Values estimated by a neural network for possibly hypothetical materials

amorphous B60P40 oxynitride with 13% N; ML-r2SCAN+rVV10 (remark: a learned potential made the glass); modulus of elasticity in tension 53 GPa
FeCa₂O₄ (I4/mmm, #139); ML-r2SCAN+U; plasma energy 2.59 eV
C₆H₆MnO₆S (Pnma, #62); ML-HSE; predicted band gap Eg 3.57 eV
Zr₂Cs₅I₁₀Cl₃ (Amm2, #38), (001) surface plane, from the bulk band edges; ML-HSE; VBM depth below vacuum 6.06 eV
amorphous SiO₂/HfO₂ interface modified by an oxide layer of 50 at.% Ba and 50 at.% Cs on a cation basis; ML-r²SCAN (remark: a learned potential made the glass; this method failed a lab check; the HfO2 is largely crystalline); ΔVth -1.845 V
Al₁₉BaTe₇As₉S₉ (Imm2, #44); ML-r2SCAN+rVV10; hole effective mass 1.04 m_e
CdTe/Al₀.₄₃₇₅Ga₀.₅₆₂₅As₀.₀₆₂₅Sb₀.₉₃₇₅ heterojunction, strained to ZnTe (001); ML-HSE06+SOC (remark: this method failed a lab check); hole barrier from CdTe into Al₀.₄₃₇₅Ga₀.₅₆₂₅As₀.₀₆₂₅Sb₀.₉₃₇₅ -0.35 eV
monolayer h-BN on Ti(11-20); ML-r2SCAN+rVV10; unrelaxed work of separation W_sep 1.41 J/m2
Au₇Cr₂V₁₄Al (P6₃/m, #176); ML-GGA-PBEsol; bulk resistivity at room temperature 127 μΩ-cm
PdCoSe₃ (C2/m, #12); ML-r²SCAN; E_form -0.25 eV/atom
Au₃HSe₂O₈ (C2/m, #12); ML-r²SCAN; direction-averaged phonon thermal conductivity of the isotopically pure crystal at 300 K from the Boltzmann transport equation with r2SCAN 1.47 W/m-K
SiGe(001)/V₂AlC interface; ML-r2SCAN with HSE06 band edges (remark: this method failed a lab check); ΦBn 0.61 eV